Predictions of a model fitted to DFT for materials that may not exist (not calculations):

Crystal & Space group & Case & Theory & Defect formation energy [eV] \\
\hline
Mg11As4Se5 & R-3m & neutral selenium vacancy, Se-rich limit & ML-r²SCAN & 4.62 \\
Zn2RhO4 & I4/mmm & neutral zinc vacancy, Zn-rich limit & ML-r²SCAN & 3.83 \\
La2B3C2 & P2/m & neutral carbon vacancy, C-rich limit & ML-r²SCAN & 1.88 \\
Sr3Nd2Mo3O15 & C2/m & neutral oxygen vacancy, O-rich limit & ML-r²SCAN & 4.07 \\
Sr10Ir6O27 & R3m & neutral oxygen vacancy, O-rich limit & ML-r²SCAN & 0.77 \\
LaInS3 & R3m & neutral S vacancy, S-rich & ML-r2SCAN+rVV10 & 2.25 \\
Y6AsP3S2 & C2/m & neutral sulfur vacancy, S-rich limit & ML-r²SCAN & 5.03 \\
SrCa2ZnF8 & P2/m & neutral fluorine vacancy, F-rich limit & ML-r²SCAN & 5.95 \\
CaNi2Sb2 & I4/mmm & neutral nickel vacancy, Ni-rich limit & ML-r²SCAN & 0.09 \\
FeGaN2 & I-42d & neutral iron vacancy, Fe-rich limit & ML-r²SCAN & 5.01 \\
Ac2WC3 & Pm & neutral C vacancy, C-rich & ML-r²SCAN & 0.84 \\
Zr4C2Te & R-3m & neutral C vacancy, C-rich & ML-r²SCAN & 2.78 \\
Ag2CaGeSe2S2 & Pc & neutral silver vacancy, Ag-rich limit & ML-r²SCAN & 0.51 \\
SrAu2Sb & Cmcm & neutral Au vacancy, Au-rich & ML-r²SCAN & 0.57 \\
Cu2ZnSiO4 & I-42m & neutral copper vacancy, Cu-rich limit & ML-r²SCAN & -0.19 \\
Cu3Ra2TaN4 & C2/c & neutral nitrogen vacancy, N-rich limit & ML-r²SCAN & 2.74 \\
ScIn3O3 & C2/m & neutral scandium vacancy, Sc-rich limit & ML-r²SCAN & 7.74 \\
Ti2Rh & I4/mmm & neutral titanium vacancy, Ti-rich limit & ML-r²SCAN & 2.94 \\
Sr2La2O5 & Cmce & neutral oxygen vacancy, O-rich limit & ML-HSE & 6.39 \\
BaTe & Fm-3m & neutral barium vacancy, Ba-rich limit & ML-r²SCAN & 6.80 \\
Mn2AgAl & Fm-3m & neutral manganese vacancy, Mn-rich limit & ML-r²SCAN & 0.61 \\
Y2Ag2Au & I4/mmm & neutral silver vacancy, Ag-rich limit & ML-r²SCAN & 0.92 \\
Tl2NpPuSe4 & P2/m & neutral Np vacancy, Np-rich & ML-r2SCAN+rVV10 & 4.11 \\
Fe3Sn & Cmcm & neutral Fe vacancy, Fe-rich & ML-r²SCAN & 0.64 \\